Machine-learning estimates, not calculations

ML-r2SCAN+rVV10 predicts that Pt₃Ge(101) [I4/mcm] on ScPt₃(100) [Pm3̄m] has a work of separation of 3.8 J/m². ML-r2SCAN+rVV10 gives the Ta₂O₅(100)/Ca(111) interface (remark: this method failed a lab check: a work of adhesion's change between two substrates) a work of separation of 1.8 J/m². ML-r2SCAN+rVV10 predicts that Fd-3m ZrMo2(110) on Pm-3m YbIn(110) has a work of separation of 3 J/m². ML-r2SCAN+rVV10 predicts that Ti₂AlC(0001) [P6₃/mmc] on ScNi₂(111) [Fd3̄m] has a work of separation of 4.6 J/m². ML-r2SCAN+rVV10 predicts that Cr₃C(011) [Pnma] on LuS(100) [Fm3̄m] has a work of separation of 2.5 J/m². ML-r2SCAN+rVV10 predicts that SiO₂(001) [I4̄2d] on SrNiF₆(101̄0) [R3̄m] has a work of separation of 1.6 J/m². ML-r2SCAN+rVV10 predicts that NbSe₂(0001) [P6₃/mmc] on MoP(101̄1) [P6̄m2] has a work of separation of 1.7 J/m². ML-r2SCAN+rVV10 gives LiI(110) [Fm3̄m] on TlSbTe₂(011̄2) [R3̄m] a work of separation of 0.3 J/m². ML-r2SCAN+rVV10 predicts that VNi₃(101) [I4/mmm] on Co(101̄0) [P6₃/mmc] has a work of separation of 5.6 J/m². ML-r2SCAN+rVV10 predicts that AuSn(101̄0) [P6₃/mmc] on BaNb₇O₉(001) [P4/mmm] has a work of separation of 0.9 J/m². ML-r2SCAN+rVV10 predicts that Nb₃Al₂C(100) [P4₁32] on ZnSiN₂(010) [Pna2₁] (remark: this method failed a lab check: work of separation) has a work of separation of 2.9 J/m². ML-r2SCAN+rVV10 gives Ru₇B₃(0001) [P6₃mc] on YOF(0001) [R3̄m] (remark: this method failed a lab check: work of separation) a work of separation of 1 J/m². ML-r2SCAN+rVV10 predicts that NiAl(110) [Pm3̄m] on As₂Te₃(001) [C2/m] (remark: this method failed a lab check: work of separation) has a work of separation of 1.3 J/m². ML-r2SCAN+rVV10 predicts that P63mc Ru7B3(0001) on P63/mmc Tl(0001) has a work of separation of 2.7 J/m². ML-r2SCAN+rVV10 predicts that Er(0001) [P6₃/mmc] on Sr₂Si(100) [Pnma] (remark: this method failed a lab check: work of separation) has a work of separation of 1.3 J/m². ML-r2SCAN+rVV10 predicts that Nb₃Au(110) [Pm3̄n] on WB(001) [I4₁/amd] has a work of separation of 4.8 J/m². ML-r2SCAN+rVV10 gives MgGeP₂(101) [I4̄2d] on MnO₂(110) [P4₂/mnm] a work of separation of 1.8 J/m². ML-r2SCAN+rVV10 predicts that ThN(100) [Fm3̄m] on ZnS(101̄0) [P6₃mc] (remark: this method failed a lab check: work of separation) has a work of separation of 1.3 J/m². ML-r2SCAN+rVV10 gives Pb(111) on Mo-ended Mo3Si(001) (A15 structure) (remark: this method has passed no lab check, and failed one on pairs that react) a work of separation of 2.1 J/m². ML-r2SCAN+rVV10 predicts that YGe₃(010) [Cmcm] on Ac₂O₃(011̄1) [P3̄m1] (remark: this method failed a lab check: work of separation) has a work of separation of 1.2 J/m². ML-r2SCAN+rVV10 predicts that LaInO₃(001) [Pnma] on Bi₂Al₄O₉(100) [Pbam] has a work of separation of 0.7 J/m². ML-r2SCAN+rVV10 predicts that YSe(100) [Fm3̄m] on Cs₂HgO₂(001) [I4/mmm] (remark: this method failed a lab check: work of separation) has a work of separation of 0.3 J/m². ML-r2SCAN+rVV10 gives Ta(100) [Im3̄m] on SiO₂(100) [P4₁2₁2] (remark: this method failed a lab check: work of separation) a work of separation of 2.8 J/m². ML-r2SCAN+rVV10 predicts that Mo₃B₂(110) [P4/mbm] on CuInSe₂(101) [I4̄2d] (remark: this method failed a lab check: work of separation) has a work of separation of 2.8 J/m². ML-r2SCAN+rVV10 predicts that P6/mmm HfB2(10-11) on Pbcn Rh2S3(010) (remark: this method failed a lab check: work of separation) has a work of separation of 2.6 J/m². ML-r2SCAN+rVV10 gives Ni₂Ge(001) [Pnma] on Pd₃S(001) [Cmcm] a work of separation of 2.9 J/m². ML-r2SCAN+rVV10 predicts that P63/mmc C(0001) on I41/amd MoB(001) has a work of separation of 0.4 J/m². ML-r2SCAN+rVV10 predicts that P6/mmm CoSn(10-10) on Pbcn CaNb2O6(100) (remark: this method failed a lab check: work of separation) has a work of separation of 0.7 J/m². ML-r2SCAN+rVV10 predicts that WSi₂(101) [I4/mmm] on Ba₂ZnN₂(101) [I4/mmm] (remark: this method failed a lab check: work of separation) has a work of separation of 0.8 J/m². ML-r2SCAN+rVV10 gives Ag(001) on NbC(001) (rock salt structure) (remark: this method has passed no lab check, and failed one on pairs that react) a work of separation of 1.7 J/m². ML-r2SCAN+rVV10 gives W₂B(101) [I4/mcm] on MoN(101̄1) [P6₃mc] a work of separation of 5.2 J/m². ML-r2SCAN+rVV10 predicts that Pm-3m YB6(111) on Fm-3m PbS(100) (remark: this method failed a lab check: work of separation) has a work of separation of 0.8 J/m².